{"compound": "orthorhombic TaO2(OH)", "space_group": "Cccm", "method": "ML-r2SCAN meta-GGA", "shear modulus [GPa]": 58}
{"compound": "amorphous B0.953N0.047:H (15 at.% H, density 2.498 g/cm³)", "method": "ML-r²SCAN+rVV10", "remark": "a learned potential made the glass", "Young's modulus [GPa]": 400}